Neural-network predictions for known or invented materials (not first-principles results).

ML-r2SCAN gives Ce5Sn3 (P63/mcm) a spin polarisation of current of 32 %.
ML-r2SCAN predicts that intermetallic Sm₂Bi₁₅V₂ (Pm-3m, cubic) (remark: 4f moments left out) has a spin polarisation of current of -14 %.
ML-r2SCAN gives intermetallic Mg₂NiSc₉ (P4/mmm, tetragonal) a spin polarisation of current of 0 %.
ML-r2SCAN gives Zn₂Ni₃Bi₃SO (R-3m, rhombohedral) a spin polarisation of current of 11 %.
ML-r2SCAN gives intermetallic MgRe₂Rh₃ (P4/mmm, tetragonal) a spin polarisation of current of 2 %.
ML-r2SCAN predicts that V₂In₂GaMoW (P4/mmm, tetragonal) has a spin polarisation of current of -4 %.
ML-r2SCAN gives intermetallic Sc₆MgRu₂ (Immm, orthorhombic) a spin polarisation of current of -2 %.
ML-r2SCAN predicts that WPt4Cu (C2/m) has a spin polarisation of current of 6 %.
ML-r2SCAN predicts that intermetallic La₃Co₇Be₂ (R-3m, rhombohedral) has a spin polarisation of current of 24 %.
ML-r2SCAN predicts that intermetallic Mg₂Re₂Co₁₅ (R-3m, rhombohedral) has a spin polarisation of current of 46 %.
ML-r2SCAN predicts that NpTa₈Fe₅Ge₂B₂ (Immm, orthorhombic) has a spin polarisation of current of 5 %.
ML-r²SCAN+rVV10 predicts that Nd3MnBi5 (P63/mcm) (remark: 4f moments left out) has a spin polarisation of current of -7 %.
ML-r2SCAN gives intermetallic CrV₅Pt₆ (Cmmm, orthorhombic) a spin polarisation of current of -1 %.
ML-r²SCAN+U predicts that V₈O₁₃F₃ (P1, triclinic) has a spin polarisation of current of 100 %.
ML-r2SCAN gives intermetallic Mn₄GaZn₅ (C2/m, monoclinic) a spin polarisation of current of 41 %.
ML-r²SCAN+U predicts that LaMn7O12 (C2/m) has a spin polarisation of current of 100 %.